Machine-learning estimates, not calculations

With ML-estimated r²SCAN+rVV10, we obtain for P6/mmm LaCu2(10-10) on Fm-3m PrH2(110) an ideal work of separation of 1.79 J m-2.
Calculations on a film of bcc Li(110) on orthorhombic CaTi2O4(010) with ML-estimated r²SCAN+rVV10 yield an ideal work of separation of 1.7 J m-2.
With ML-estimated r²SCAN+rVV10, we obtain for F-43m InAs(110) on C2221 Y3TaO7(100) an ideal work of separation of 0.84 J m-2.
Calculations on Pnma PtSi(100) on P63/mmc Re(10-11) with ML-estimated r²SCAN+rVV10 yield an ideal work of separation of 4.14 J m-2.
With ML-estimated r²SCAN+rVV10, we obtain for a film of cubic HfRu(111) on cubic Ba3SnO(111) an ideal work of separation of 2.38 J m-2.
With ML-estimated r²SCAN+rVV10, we obtain for a film of marcasite-type CuSe2(001) on tetragonal ZrO2(101) (remark: this method failed a lab check: work of separation) an ideal work of separation of 0.67 J m-2.
Calculations on a film of fcc Rh(110) on rhombohedral LaAlO3(11-20) with ML-estimated r²SCAN+rVV10 (remark: this method failed a lab check: work of separation) yield an ideal work of separation of 1.8 J m-2.
With ML-estimated r²SCAN+rVV10, we obtain for Pt(111)/MgWO4(−111) (wolframite structure) (remark: this method failed a lab check: a work of adhesion's change between two substrates) an ideal work of separation of 0.9 J m-2.
Calculations on a film of tetragonal ZrH2(112) on β′-TaRu(101) with ML-estimated r²SCAN+rVV10 yield an ideal work of separation of 2.84 J m-2.
Calculations on a film of bcc W(100) on hexagonal YB2(10-11) with ML-estimated r²SCAN+rVV10 yield an ideal work of separation of 4.08 J m-2.
With ML-estimated r²SCAN+rVV10, we obtain for I4/m Nb4N5(001) on P213 RhSi(100) an ideal work of separation of 2.07 J m-2.
Calculations on a film of hexagonal Ru(10-10) on monoclinic ZrO2(110) with ML-estimated r²SCAN+rVV10 (remark: this method failed a lab check: work of separation) yield an ideal work of separation of 1.61 J m-2.